ML estimates for real and hypothetical materials

Calculations on a sodium-for-zinc substitution (NaZn) in ordered Cd0.5Zn0.5S (Pmc21, orthorhombic) (defect formation energy minimized over growth conditions) with ML-r2SCAN with HSE06 band edges (remark: further charges may be stable) yield a formation energy ΔEf with the Fermi level at the center of the bandgap of 0.46 eV.

With ML-r²SCAN, we obtain for diamond(100) with an IrSi overlayer an interfacial energy of 3.97 J/m².

Calculations on a-C89B11 (density 3.440 g/cm³) with ML-r2SCAN+rVV10 (remark: a learned potential made the glass) yield an E of 723 GPa.

Calculations on O-terminated diamond(110) with a RhSi overlayer with ML-r²SCAN yield an interfacial energy of -0.54 J/m².

Calculations on SnCd3K2As4 (Cm, monoclinic) with ML-r2SCAN+rVV10 yield a ΔEf of -0.39 eV per atom.

With ML-r2SCAN+rVV10, we obtain for Sn(100) on top of VSi2(0001) (remark: this method failed a lab check) a work of separation of 1.72 J/m².

With ML-r²SCAN, we obtain for amorphous Zr61Ta30Al9 oxide (remark: a learned potential made the glass) a dielectric constant κ (static) of 20.9.

With ML-GGA-PBEsol, we obtain for CaGe7N10 (Pc) a static dielectric constant of 14.3.

With ML-r2SCAN+rVV10 with HSE06 band edges, we obtain for a selenium interstitial (Se_i) in LaScSe3 (P21/m, monoclinic) (defect formation energy minimized over growth conditions) (remark: further charges may be stable) a formation energy ΔEf with the Fermi level at the center of the bandgap of 1.46 eV.

Calculations on the InRu4Sc5 (121) surface (I4/m, tetragonal) with an ML model of the study of adsorption in HSE06+D4 (starting from r2SCAN's structures) yield a HSE06-D4 adsorption energy of CO of -3.05 eV.

With ML-r2SCAN with HSE06 band edges, we obtain for a gallium-for-oxygen substitution (GaO) in Pt2MgBaO6 (C2221, orthorhombic) (remark: further charges may be stable) a (0/-1) thermodynamic transition level above the valence band edge of 2.08 eV.

With ML-r²SCAN, we obtain for the ZnAg2SiTe4 (102) surface (I-42m, tetragonal) an IP of 5.26 eV.

Calculations on Te on Hg's site in Fe2HgTe3 (Cc) (in the growth that favours it most) with ML-r2SCAN+rVV10 with HSE06 band edges (remark: further charges may be stable) yield a formation energy ΔEf with the Fermi level at the center of the bandgap of 1.38 eV.

With ML-r²SCAN, we obtain for a-Ta44Si56 (remark: a learned potential made the glass) a ΔEf of -0.21 eV per atom.

Calculations on the CSb3 (10-10) surface (P-3m1, trigonal) with ML-r²SCAN yield a surface energy of 0.31 J/m².

Calculations on a Pd3Sn(111) [Pm-3m] contact to CdS(110) [F-43m] with ML-r2SCAN+rVV10 with HSE06 band edges (remark: this method failed a lab check) yield an n-type Schottky barrier height of 0.28 eV.

Calculations on amorphous 31.5Y2O3–56.2ZrO2–5.5Lu2O3–6.8TiO2 (mol%) with ML-r2SCAN with HSE06's shift (remark: a learned potential made the glass; this method failed a lab check) yield a predicted E_Tauc of 4.78 eV.

Calculations on UCa2Rb3Se6 (C2/m, monoclinic) with ML-HSE yield a predicted VBM–CBM gap of 2.42 eV.

Calculations on GeC (P6cc) with ML-r²SCAN yield a shear modulus μ of 160 GPa.

With ML-r²SCAN, we obtain for Fe35Mg35SbSe (Pmmm, orthorhombic) a predicted VBM–CBM gap of 0.00 eV.

Calculations on Mg migration by the vacancy mechanism in PbMgGeS4 (I-4) (charge: 1, path: the easiest) with ML-r2SCAN on a learned potential's paths yield a barrier height for migration of 0.92 eV.

Calculations on TlYNa2SiO5 (Pnma, orthorhombic) with ML-r²SCAN yield a predicted VBM–CBM gap of 3.36 eV.

Calculations on a carbon-for-oxygen substitution (C_O) in VTaLi2O6 (R3, rhombohedral) (defect formation energy minimized over growth conditions) with ML-r2SCAN with HSE06 band edges (remark: further charges may be stable) yield a formation energy ΔEf with the Fermi level at the center of the bandgap of 2.50 eV.

Calculations on a dilute Co solute in Pd (Fm-3m) with ML-r²SCAN yield a heat of solution ΔH_sol from the pure element of -0.13 eV.

Calculations on an Al3Cd gate electrode on a-ZrO2, with 4.5 O/nm² at the interface with ML-r²SCAN (remark: a learned potential made the glass; this method failed a lab check) yield an eWF of 3.55 eV.

Calculations on Mn and Zn on each other's sites in Mn6Zn16P7 (Fm-3m) (charge: 0) with ML-r²SCAN yield a ΔE for site exchange of a nearby atom pair of 0.63 eV.

With ML-r²SCAN, we obtain for Al/Cu site exchange in Al8Cu4Y (I4/mmm, tetragonal) (charge: 0) a ΔE for site exchange of a nearby atom pair of 0.47 eV.

With ML-r2SCAN+rVV10, we obtain for bilayer NbThTe4 (remark: this method failed a lab check) a work of separation of 0.329 J/m².

With ML-r2SCAN+rVV10, we obtain for the 1T-Nb2CS2 homobilayer (remark: this method failed a lab check) a work of separation of 0.393 J/m².

With ML-HSE, we obtain for a platinum-for-indium substitution (PtIn) in Bi3In2Sr3Ba3Sb3 (Cc, monoclinic) (remark: further charges may be stable) a (0/-1) thermodynamic transition level above the valence band edge of 0.25 eV.

With ML-r²SCAN, we obtain for the Pb5Tl7 (010) surface (Pmm2, orthorhombic) an electron work function of 3.65 eV.

With ML-r²SCAN, we obtain for the Zr4Ta2HfFe (111) surface (P2/m, monoclinic) an electron work function of 3.78 eV.